# Estimates from a network trained on simulations for possibly hypothetical materials (not first-principles results)

1. triclinic C<sub>11</sub>H<sub>20</sub>N<sub>2</sub>O<sub>3</sub> in #1: ML-r2SCAN+rVV10 electron effective mass m* 6.6 mₑ
2. LiBO2 in Pna21: ML-r²SCAN electron effective mass m* 0.62 mₑ
3. RbSnF5 in C2/c: ML-r²SCAN electron effective mass m* 0.75 mₑ
4. tetragonal HfRu<sub>4</sub>Si<sub>2</sub>Zr in #123: ML-r²SCAN electron effective mass m* 0.80 mₑ
5. orthorhombic ClGaO in #59: ML-r2SCAN+rVV10 electron effective mass m* 0.37 mₑ
6. orthorhombic O<sub>8</sub>PuUY<sub>2</sub> in #47: ML-r²SCAN electron effective mass m* 3.6 mₑ
7. Tl2CaNiF6 in Fm-3m: ML-r2SCAN+U electron effective mass m* 0.76 mₑ
8. monoclinic CsTe<sub>8</sub>Y<sub>5</sub> in #12: ML-r²SCAN electron effective mass m* 0.59 mₑ
9. Na3CoSe3 in P21/c: ML-r²SCAN electron effective mass m* 8.6 mₑ
10. monoclinic F<sub>6</sub>Sr<sub>2</sub>V in #14: ML-r2SCAN+U electron effective mass m* 0.57 mₑ
11. orthorhombic AuNb<sub>7</sub>O<sub>19</sub> in #59: ML-r²SCAN electron effective mass m* 0.85 mₑ
12. monoclinic Cr<sub>8</sub>Cu<sub>9</sub>H<sub>3</sub>Mo<sub>4</sub>O<sub>36</sub> in #4: ML-r²SCAN electron effective mass m* 10.1 mₑ